| Crystal | Space group | Functional | Result |
|---|---|---|---|
| monoclinic Na2SnHgTe3Mo2Se5 | P2/m | ML-r²SCAN+rVV10 | valence-band hole effective mass 1.06 m_0 |
| monoclinic Mg3HfO8Fe2 | C2/m | ML-r²SCAN+U and HSE06 | ε(0) 13.2 |
| KRb4FeS4 | Pmm2 | ML-r²SCAN+rVV10 | valence-band hole effective mass 10.2 m_0 |
| tetragonal Hf2Sr3O7 | I4/mmm | ML-PBE0 | ε(0) 47.7 |
| monoclinic MoBiSrLiO6 | P2_1 | ML-HSE06 | predicted Eg 3.48 eV |
| CuInSe2(110) (I-42d) with an AgCl(100) (Fm-3m) overlayer | - | ML-r²SCAN+rVV10 with HSE06 band edges | barrier height for holes going from the film to the substrate -1.06 eV |
| monolayer ZrSe2/Sb(0001) | - | ML-r²SCAN+rVV10 | work of adhesion W_adh for rigid separation 0.27 J/m² |
| SiO2(10-10) (P3_221) with a ScAlN2(100) (Pmc2_1) [wurtzite (11-20)] overlayer | - | ML-r²SCAN+rVV10 with HSE06 band edges | barrier height for holes going from the film to the substrate 2.90 eV |